Machine-learning estimates, not calculations

Calculations on Be_{Ga}-O_{i} in wurtzite GaN with ML-predicted DFT-HSE06 yield a binding energy (positive if they attract) (Be_Ga(0) + O_i(+1) → Be_Ga–O_i(+1)) of 1.66 eV. With estimated DFT-HSE06, we obtain for Be_{Si}-H_{i} in 3C-SiC a binding energy (positive if they attract) (Fermi level at mid-gap) of 2.73 eV. Calculations on F on Ge's site next to interstitial H in zinc-blende SiGe in F-43m (an ordered alloy) with ML-estimated DFT-HSE06 yield a binding energy (positive if they attract) (F_Ge(+2) + H_i(-1) → F_Ge–H_i(+1)) of 2.3 eV. With ML-DFT-HSE06, we obtain for H_{i}-Na_{i} in quartz (SiO2) in P3_221, #154 a binding energy (positive if they attract) (Fermi level at the valence band's top) of -1.13 eV. With estimated DFT-HSE06, we obtain for B_{Hf}-La_{Hf} in monoclinic HfO2 a binding energy (positive if they attract) (B_Hf(0) + La_Hf(-1) → B_Hf–La_Hf(-1)) of 1.27 eV. With surrogate DFT-HSE06, we obtain for Cl_{O}-Ge_{Zn} in B4 ZnO a binding energy (positive if they attract) (Cl_O(+1) + Ge_Zn(0) → Cl_O–Ge_Zn(+1)) of 0.05 eV. With ML-predicted DFT-HSE06, we obtain for Ca on W's site next to Sc on W's site in 2H-WS2 in P63/mmc a binding energy (positive if they attract) (between neutral defects) of 0.97 eV. With surrogate DFT-HSE06, we obtain for In_{Al}-Si_{O} in α-Al2O3 in R-3c, #167 a binding energy (positive if they attract) (between neutral defects) of 0.56 eV. Calculations on Be_{Zn}-H_{i} in InGaZnO4 in P2/m, #10 (ordered arrangement of the alloy atoms) with ML-estimated DFT-HSE06 yield a binding energy (positive if they attract) (Fermi level at the conduction band's bottom) of 0.36 eV. With surrogate DFT-HSE06, we obtain for Ga on C's site next to interstitial Li in C in Fd-3m a binding energy (positive if they attract) (between neutral defects) of 5.6 eV. With ML-DFT-HSE06, we obtain for N on O's site next to Re on Sn's site in rutile SnO2 in P42/mnm a binding energy (positive if they attract) (N_O(0) + Re_Sn(+3) → N_O–Re_Sn(+3)) of 0.28 eV. Calculations on O_{Ge}-Sn_{Ge} in diamond-cubic Ge with ML-predicted DFT-HSE06 yield a binding energy (positive if they attract) (between neutral defects) of 0.65 eV. Calculations on a defect pair of the Co interstitial and the vanadium interstitial in cubic Y2O3 in Ia-3, #206 with surrogate DFT-HSE06 yield a binding energy (positive if they attract) (Fermi level at mid-gap) of -0.36 eV. Calculations on F on O's site next to Te on O's site in monoclinic ZrO2 in P21/c with ML-estimated DFT-HSE06 yield a binding energy (positive if they attract) (F_O(+1) + Te_O(+4) → F_O–Te_O(+5)) of -0.26 eV. With estimated DFT-HSE06, we obtain for Be_{Si}-Cu_{i} in Si-I a binding energy (positive if they attract) (between neutral defects) of 2.17 eV. Calculations on Li_{Zr}-Mg_{Hf} in ordered Hf0.5Zr0.5O2 in Pc, #7 (ordered arrangement of the alloy atoms) with ML-DFT-HSE06 yield a binding energy (positive if they attract) (Li_Zr(0) + Mg_Hf(+1) → Li_Zr–Mg_Hf(+1)) of 1.45 eV. With ML-DFT-HSE06, we obtain for Ga_{La}-Ge_{La} in A-La2O3 a binding energy (positive if they attract) (Ga_La(-2) + Ge_La(-1) → Ga_La–Ge_La(-3)) of 0.32 eV. Calculations on a vacancy of In next to interstitial Cl in CuAu-I ordered InGaAs2 in P-4m2 (an ordered alloy) with ML-estimated DFT-HSE06 yield a binding energy (positive if they attract) (v_In(-2) + Cl_i(+1) → v_In–Cl_i(-1)) of 1.84 eV. Calculations on As_{Sn}-B_{Sn} in alpha-SnO with ML-predicted DFT-HSE06 yield a binding energy (positive if they attract) (As_Sn(+1) + B_Sn(+1) → As_Sn–B_Sn(+2)) of 0.2 eV. With ML-estimated DFT-HSE06, we obtain for Cu on Ti's site next to Nb on Ti's site in anatase TiO2 in I41/amd a binding energy (positive if they attract) (Cu_Ti(+1) + Nb_Ti(+1) → Cu_Ti–Nb_Ti(+2)) of 0.1 eV. With ML-estimated DFT-HSE06, we obtain for C_{F}-S_{F} in fluorite CaF2 a binding energy (positive if they attract) (C_F(+3) + S_F(+1) → C_F–S_F(+4)) of 4.6 eV. Calculations on Mg_{Hf}-N_{O} in HfSiO4 in I4_1/amd, #141 with surrogate DFT-HSE06 yield a binding energy (positive if they attract) (Mg_Hf(-2) + N_O(+2) → Mg_Hf–N_O(0)) of 2.45 eV. With ML-estimated DFT-HSE06, we obtain for Mg on Ga's site next to interstitial C in zinc-blende GaAs in F-43m a binding energy (positive if they attract) (between neutral defects) of 1.03 eV. Calculations on Be on In's site next to N on O's site in bixbyite In2O3 in Ia-3 with estimated DFT-HSE06 yield a binding energy (positive if they attract) (Fermi level at the conduction band's bottom) of -0.41 eV. Calculations on I_{O}-V_{Ge} in α-quartz GeO2 in P3_121, #152 with ML-DFT-HSE06 yield a binding energy (positive if they attract) (I_O(+1) + v_Ge(-4) → I_O–v_Ge(-3)) of 4.9 eV. With ML-estimated DFT-HSE06, we obtain for Al_{Zn}-Ga_{Te} in zinc-blende ZnTe a binding energy (positive if they attract) (Fermi level at the conduction band's bottom) of 0.72 eV. Calculations on Zn_{Mo}-F_{i} in molybdenite (MoS2) in P6_3/mmc, #194 with estimated DFT-HSE06 yield a binding energy (positive if they attract) (Zn_Mo(0) + F_i(-1) → Zn_Mo–F_i(-1)) of 0.49 eV. With ML-predicted DFT-HSE06, we obtain for P_{B}-Y_{B} in BN in F-43m, #216 a binding energy (positive if they attract) (P_B(+2) + Y_B(0) → P_B–Y_B(+2)) of 0.3 eV. Calculations on Y_{Ga}-Fe_{i} in beta-Ga2O3 in C2/m, #12 with ML-predicted DFT-HSE06 yield a binding energy (positive if they attract) (between neutral defects) of 0.18 eV. With ML-estimated DFT-HSE06, we obtain for Ca_{Ti}-Mn_{Ti} in antiferrodistortive SrTiO3 a binding energy (positive if they attract) (Ca_Ti(0) + Mn_Ti(0) → Ca_Ti–Mn_Ti(0)) of 0.27 eV. Calculations on Sc_{Al}-Be_{i} in wurtzite AlN with ML-predicted DFT-HSE06 yield a binding energy (positive if they attract) (Sc_Al(0) + Be_i(0) → Sc_Al–Be_i(0)) of 0.51 eV. With surrogate DFT-HSE06, we obtain for Be on Mg's site next to N on O's site in MgO in Fm-3m a binding energy (positive if they attract) (Be_Mg(0) + N_O(+3) → Be_Mg–N_O(+3)) of 2.83 eV.